Learned estimates of DFT results for possibly hypothetical materials (not calculations):

Ge_Se in kesterite Ag2ZnGeSe4 was studied in ML-r2SCAN with HSE06 band edges (remark: further charges may be stable), where its acceptor ionization energy (-/0) equals 1.0 eV.
Li_Mg in ordered Mg0.75Hg0.25Te in P-43m was studied in ML-r2SCAN+rVV10 with HSE06 band edges (remark: further charges may be stable), where its acceptor ionization energy (-/0) equals 0.4 eV.
Within ML-r2SCAN with HSE06 band edges, C on As's site in Al8SbAs7 in F-43m (remark: further charges may be stable) is found to have an acceptor ionization energy (-/0) of 0.1 eV.
V_F in C32H28F6Ag8O4Sn in P-1 was studied in ML-DD-RSH-CAM (remark: further charges may be stable), where its acceptor ionization energy (-/0) equals 4.0 eV.